Provenance: each value below was estimated by a machine-learned model emulating the named method, and none was calculated or measured. Some random noise has been added.

Estimated pair binding energy for neutral pair from neutral constituents (positive means attraction) for a Sn substitutional on B neighboring an In substitutional on B in zinc-blende boron monoarsenide (estimated HSE06): 0.3 eV.
With the estimated HSE06 functional, the binding energy for neutral defects (positive = bound) for a nearest-neighbor Fe_W–Si_Se pair in 2H-WSe2 works out to about 1.6 eV.
The short answer is that the estimated HSE06 binding energy for neutral pair from neutral constituents (positive means attraction) for a complex of Cl substituting for O and Nb substituting for Al in rhombohedral lanthanum aluminate (R-3c) is about -0.9 eV.
The value we adopt for the estimated HSE06 complex binding energy (neutral pair from neutral constituents, positive if bound) of interstitial Cl next to interstitial Zr in wurtzite ZnO (P63mc) is 4.2 eV.
For reference, the estimated HSE06 binding energy (neutral pair relative to its separate neutral parts, positive if bound) for the nearest-neighbour configuration of molybdenum on the W sublattice and an added niobium atom on top of the layer in WSe2 monolayer is about 1.40 eV.
Property: binding energy (positive if they attract) (between neutral defects); system: H on P's site next to Mo on In's site in zinc-blende InP (F-43m); estimated HSE06 value: 0.0 eV.
Going by estimated HSE06, the pairing energy (positive = bound) for neutral pair from neutral constituents for a Zn–Sc defect pair (Zn_i–Sc_Ge) in rutile GeO2 should be about 3.62 eV.
What does estimated HSE06 give for the binding energy of the complex (positive = bound) for neutral defects of the As_Cu–Cd_Cu complex in copper(I) oxide (Cu2O) (Pn-3m, No. 224)? about 1.81 eV.
Q: What is the estimated HSE06 binding energy (positive if they attract) (between neutral defects) for a nearest-neighbor V_Ga–Pd_Ga pair in zinc-blende gallium antimonide? A: 0.0 eV.
Density functional theory with estimated HSE06 puts the defect-pair binding energy for the 1NN complex of substitutional lanthanum on the W site with an added palladium atom on top of the layer in WS2 monolayer (remark: all defects neutral) at 2.3 eV.
We report the estimated HSE06 association energy for neutral defects (positive means attraction) for Au on Sn's site next to interstitial Cu in alpha-SnO (P4/nmm) as about 0.9 eV.
